Approximate values from a learned model (not calculations)

Zr2N2S(0001) with a TaSi2(10-10) overlayer
functional: ML-r²SCAN+rVV10 with HSE06 band edges
remark: this method failed a lab check
n-type Schottky barrier height: -0.1 eV

PbS(110) with a PtSn2(110) overlayer
functional: ML-r²SCAN+rVV10 with HSE06 band edges
remark: this method failed a lab check
n-type Schottky barrier height: -0.1 eV